Formula  Symmetry  Theory  Result
Au2GaMg  P21/m  ML-DFT-r2SCAN  imaginary permittivity ε″ at 633 nm 21.7
Ca3Ni7Pd2  R-3m  ML-DFT-r2SCAN  interband imaginary permittivity ε″ at 3 eV 10.0